Surrogate-model predictions

Q: What does ML-HSE06 give for lithium replacing a gallium atom paired with substitutional oxygen on the gallium sublattice in β-Ga2O3?
A: The binding energy in the neutral charge state is 3.01 eV.

Task: estimate the estimated HSE06 result for interstitial Be next to the P-on-Ga substitution in wurtzite GaN.
Answer: binding energy for E_F pinned at mid-gap -1.69 eV

Q: What does surrogate HSE06 give for a vacant Zn site paired with an O interstitial in InGaZnO4 [P2/m] (an ordered alloy)?
A: The association energy for v_Zn(-2) + O_i(0) → v_Zn–O_i(-2) is 0.72 eV.

Q: What does surrogate r2SCAN give for diffusing N interstitials with charge -3 in HfO2 (monoclinic)?
A: The activation energy for migration is 2.29 eV.

Task: estimate the ML-HSE06 result for O on the Te sublattice with Si on the Cd sublattice as its nearest neighbour in zinc-blende CdTe [F-43m] (remark: shallow levels aren't counted).
Answer: energy of the +2/0 transition above the valence band top 1.18 eV

Task: estimate the estimated HSE06 result for Au on C's site next to Ga on C's site in cubic diamond (C) (remark: shallow levels aren't counted).
Answer: ε(-1/-2) − E_V 3.43 eV

Task: estimate the estimated HSE06 result for F on O's site next to I on O's site in rutile GeO2.
Answer: binding energy (attraction positive) for F_O(+1) + I_O(+2) → F_O–I_O(+3) -0.32 eV

Q: What does surrogate r2SCAN give for Sn_int^0 in bulk 2H-WS2?
A: The rate-limiting migration barrier is 1.06 eV.

Q: What does estimated HSE06 give for Mg at a site normally held by Si next to the Zn-on-Si substitution in Si-I?
A: The Fermi-level-dependent binding energy at mid-gap is 1.61 eV.

Task: estimate the ML-r2SCAN result for mobile interstitial He with charge 0 in InP (zinc-blende).
Answer: migration barrier 0.8 eV

Q: What does ML-r2SCAN give for Sc in interstitial configuration in the +1 charge state in La2O3 (hexagonal)?
A: The migration barrier is 1.48 eV.

Q: What does ML-estimated HSE06 give for Zn at an In site beside Ca at an In site in bixbyite In2O3?
A: The neutral-state association energy is 1.09 eV.

Q: What does estimated HSE06 give for a nearest-neighbor pair of a N atom at an interstitial site and B substituting for C in 4H-SiC?
A: The binding energy (positive if they attract) (B_C(0) + N_i(+2) → B_C–N_i(+2)) is 3.44 eV.

Task: estimate the ML-predicted HSE06 result for a vacancy of O next to interstitial N in α-quartz SiO2 (remark: shallow levels aren't counted).
Answer: location of ε(+2/+1) above the valence band edge 0.45 eV

Task: estimate the ML-estimated HSE06 result for the Li_Al-V_O pair in rhombohedral LaAlO3 [R-3c].
Answer: association energy for Li_Al(+1) + v_O(+2) → Li_Al–v_O(+3) 0.59 eV

Q: What does ML-estimated HSE06 give for N substituting for O and an extra C atom between lattice sites on neighbouring sites in zircon, ZrSiO4?
A: The fixed-charge binding energy for N_O(-1) + C_i(+2) → N_O–C_i(+1) is 3.12 eV.

Q: What does ML-estimated HSE06 give for a complex of Be in place of one Ca atom and Ge in place of one Ca atom in cubic CaF2?
A: The energy gain upon Be_Ca(-1) + Ge_Ca(-2) → Be_Ca–Ge_Ca(-3) is 0.9 eV.

Q: What does ML-HSE06 give for Mg in place of one B atom next to a vacant N site in BN [F-43m] (remark: shallow levels aren't counted)?
A: The E(+2/+1) − E_VBM is 1.12 eV.

Q: What does ML-HSE06 give for the nearest-neighbour pair of substitutional P on the Ge site and the Al_Ge substitutional defect in zinc-blende SiGe [F-43m] (an ordered alloy)?
A: The charge-neutral pair binding energy is 1.46 eV.

Q: What does estimated HSE06 give for the B_Zn-Be_i pair in wurtzite ZnO?
A: The E_B (neutral) is 0.2 eV.

Task: estimate the ML-predicted HSE06 result for one W atom in place of a host Al atom next to Ti substituting for Al in alpha-Al2O3.
Answer: binding energy (positive if they attract) (between neutral defects) 0.52 eV

Q: What does estimated HSE06 give for Fe on Si's site next to interstitial Mn in zircon-type HfSiO4?
A: The binding energy of the -3 complex is 0.19 eV.

Q: What does ML-estimated HSE06 give for the Fe_Zr-In_Zr pair in monoclinic ZrO2 (remark: shallow levels aren't counted)?
A: The ε(-2/-3) above the valence band maximum is 3.55 eV.

Q: What does ML-HSE06 give for a H atom at an interstitial site beside an extra, interstitial C atom in cubic Sc2O3 [Ia-3]?
A: The energy lowering upon pairing, C_i(0) + H_i(+1) → C_i–H_i(+1) is 0.96 eV.

Q: What does surrogate HSE06 give for a complex of one K atom in an interstitial position and substitutional Sb on the Mg site at nearest-neighbour separation in rock-salt MgO (remark: shallow levels aren't counted)?
A: The E(+4/+3) − E_VBM is 2.41 eV.

Task: estimate the ML-estimated HSE06 result for the C_O-Se_O pair in wurtzite BeO [P63mc].
Answer: neutral-state association energy 1.23 eV

Task: estimate the estimated HSE06 result for a complex of the S-on-Mo substitution and the As-on-Mo substitution at nearest-neighbour separation in bulk 2H-MoS2.
Answer: energy released by the reaction As_Mo(-1) + S_Mo(0) → As_Mo–S_Mo(-1) 0.29 eV

Task: estimate the surrogate r2SCAN result for migration of interstitial S in Y2O3 [Ia-3] (bixbyite, charge -2).
Answer: migration barrier 1.66 eV

Task: estimate the ML-HSE06 result for the Ga-on-As substitution directly beside F on the As sublattice in zinc-blende GaAs [F-43m] (remark: shallow levels aren't counted).
Answer: +1/0 thermodynamic level (from VBM) 0.24 eV

Q: What does ML-predicted HSE06 give for Sn substituting for Al beside a Mo atom occupying an Al site in wurtzite AlN [P63mc] (remark: shallow levels aren't counted)?
A: The transition level above valence band (+4/+3) is 0.33 eV.

Task: estimate the surrogate HSE06 result for a complex of W replacing a Zr atom and a Li interstitial in Hf0.5Zr0.5O2 in hafnia's polar orthorhombic form, with Hf and Zr in alternate (001) planes.
Answer: binding energy of the neutral pair 0.89 eV

Q: What does ML-predicted HSE06 give for the nearest-neighbour pair of Ba on the In sublattice and one F atom in place of a host As atom in In0.5Ga0.5As, with In and Ga in alternate (001) planes (the real alloy is mostly random)?
A: The energy lowering upon pairing, Ba_In(-1) + F_As(+2) → Ba_In–F_As(+1) is 1.73 eV.